A (0001) slab of Pb2SSe (space group #166) was studied in ML-r2SCAN meta-GGA, where its tensile surface stress τ averaged over in-plane directions equals 0.20 N/m. Within ML-r2SCAN meta-GGA, a (100) slab of SeS (space group #131) is found to have a tensile surface stress τ averaged over in-plane directions of 0.03 N/m. Within ML-r2SCAN+rVV10, a (100) slab of CuAuSe2 (copper gold selenide) (space group #12) is found to have a tensile surface stress τ averaged over in-plane directions of 0.19 N/m. A (210) slab of SrSmAgS3 (strontium samarium silver sulfide) (space group #62) was studied in ML-r2SCAN meta-GGA, where its tensile surface stress τ averaged over in-plane directions equals 0.61 N/m. A (100) slab of ZnMgTe2 (zinc magnesium telluride) (space group #19) was studied in ML-r2SCAN+rVV10, where its tensile surface stress τ averaged over in-plane directions equals 0.16 N/m. Within ML-r2SCAN+U, a (010) slab of Ni2Ta2O7 (nickel tantalum oxide) (space group #12) is found to have a tensile surface stress τ averaged over in-plane directions of 1.01 N/m. A (110) slab of AlTe3 (aluminum telluride) (space group #123) was studied in ML-r2SCAN+rVV10, where its tensile surface stress τ averaged over in-plane directions equals 0.28 N/m. Within ML-r2SCAN+rVV10, a (001) slab of SrYAgS3 (strontium yttrium silver sulfide) (space group #63) is found to have a tensile surface stress τ averaged over in-plane directions of -0.17 N/m. A (10-12) slab of CaMg2(PO4)2 (space group #147) was studied in ML-r2SCAN meta-GGA, where its tensile surface stress τ averaged over in-plane directions equals 0.69 N/m. Within ML-r2SCAN+rVV10, a (10-12) slab of BaMn2Sb2 (barium manganese antimonide) (space group #164) is found to have a tensile surface stress τ averaged over in-plane directions of 0.19 N/m. A (001) slab of Pd2CuGa3 intermetallic (space group #123) was studied in ML-r2SCAN meta-GGA, where its tensile surface stress τ averaged over in-plane directions equals 1.44 N/m. A (210) slab of B2 KF was studied in ML-r2SCAN meta-GGA, where its tensile surface stress τ averaged over in-plane directions equals 0.34 N/m.